These calculated values have been blurred a little, so none is exact

Within approximate HSE06 hybrid DFT, the Ge(Al)–Va(Al) complex in alpha-Al₂O₃ (remark: Ge_Al–v_Al(+2) can rearrange into a lower defect; the host may rearrange around Ge_Al–v_Al(+2); Ge_Al–v_Al can rearrange into a lower defect; the host may rearrange around v_Al(+1); v_Al can rearrange into a lower defect) is found to have an association energy (Ge(Al)⁺¹ + Va(Al)⁺¹ → (Ge(Al)-Va(Al))⁺², > 0 is attractive) of 0.34 eV.
Hf on Al's site next to N on O's site in rhombohedral LaAlO3 in R-3c was studied in approximate HSE06 hybrid DFT, where its association energy (Hf(Al)⁺¹ + N(O)⁺¹ → (Hf(Al)-N(O))⁺², > 0 is attractive) equals 0.04 eV.
Within approximate HSE06 hybrid DFT, a vacancy of N next to interstitial H in BN in F-43m (remark: v_N–H_i can rearrange into a lower defect; v_N can rearrange into a lower defect) is found to have an association energy (Va(N)⁺¹ + Hᵢ⁰ → (Va(N)-Hᵢ)⁺¹, > 0 is attractive) of 3.83 eV.
Within approximate HSE06 hybrid DFT, the P(Si)–Siᵢ complex in c-Si (remark: P_Si–Si_i(-1) has rearranged away from the named sites) is found to have an association energy (P(Si)⁺¹ + Siᵢ⁻¹ + e⁻ → (P(Si)-Siᵢ)⁻¹, > 0 is attractive) of 1.56 eV.
Within approximate HSE06 hybrid DFT, the Si(Ga)–Hᵢ complex in β-Ga₂O₃ is found to have an association energy (neutral defects, > 0 is attractive) of -0.44 eV.
The N(O)–Sc(Mg) complex in rock-salt MgO was studied in approximate HSE06 hybrid DFT, where its association energy (N(O)⁰ + Sc(Mg)⁺¹ → (N(O)-Sc(Mg))⁺¹, > 0 is attractive) equals 0.19 eV.
Within approximate HSE06 hybrid DFT, the Sn(Hf)–Liᵢ complex in monoclinic HfO₂ in No. 14 is found to have an association energy (Sn(Hf)⁻² + Liᵢ⁺¹ → (Sn(Hf)-Liᵢ)⁻¹, > 0 is attractive) of 0.83 eV.
The Ge(Y)–Hᵢ complex in C-type Y₂O₃ was studied in approximate HSE06 hybrid DFT, where its association energy (Ge(Y)⁺¹ + Hᵢ⁻¹ → (Ge(Y)-Hᵢ)⁰, > 0 is attractive) equals 0.25 eV.
The La(Zr)–Y(Zr) complex in zircon (ZrSiO₄) was studied in approximate HSE06 hybrid DFT, where its association energy (La(Zr)⁻¹ + Y(Zr)⁻¹ → (La(Zr)-Y(Zr))⁻², > 0 is attractive) equals 0.03 eV.
The Sn(Ga)–W(In) complex in ZnGaInO₄ in No. 10 (ordered alloy phase) was studied in approximate HSE06 hybrid DFT (remark: Sn_Ga–W_In(+4) can rearrange into a lower defect; Sn_Ga–W_In(+4) may not be converged; W_In(+3) may not be converged), where its association energy (Sn(Ga)⁺¹ + W(In)⁺³ → (Sn(Ga)-W(In))⁺⁴, > 0 is attractive) equals -0.55 eV.
The Zr(Si)–Oᵢ complex in α-quartz SiO₂ in No. 154 was studied in approximate HSE06 hybrid DFT, where its association energy (Zr(Si)⁰ + Oᵢ⁺¹ → (Zr(Si)-Oᵢ)⁺¹, > 0 is attractive) equals 1.16 eV.
The Al(Ge)–Va(O) complex in α-quartz GeO₂ was studied in approximate HSE06 hybrid DFT (remark: a lower state of Al_Ge–v_O(+2) may be missing), where its association energy (Fermi level at the host's own trapped hole's level, > 0 is attractive) equals 0.07 eV.
C on O's site next to Si on In's site in bixbyite In2O3 in Ia-3 was studied in approximate HSE06 hybrid DFT (remark: C_O–Si_In(+3) has rearranged away from the named sites), where its association energy (C(O)⁺² + Si(In)⁺¹ → (C(O)-Si(In))⁺³, > 0 is attractive) equals 1.78 eV.
Within approximate HSE06 hybrid DFT, the F(S)–P(S) complex in 2H-MoS₂ is found to have an association energy (EF at midgap, > 0 is attractive) of 0.29 eV.
Within approximate HSE06 hybrid DFT, the B(Ga)–In(Ga) complex in zinc-blende GaAs is found to have an association energy (B(Ga)⁰ + In(Ga)⁰ → (B(Ga)-In(Ga))⁰, > 0 is attractive) of -0.32 eV.
Within approximate HSE06 hybrid DFT, the Al(Ga)–Beᵢ complex in wurtzite GaN is found to have an association energy (EF at the VBM, > 0 is attractive) of 0.34 eV.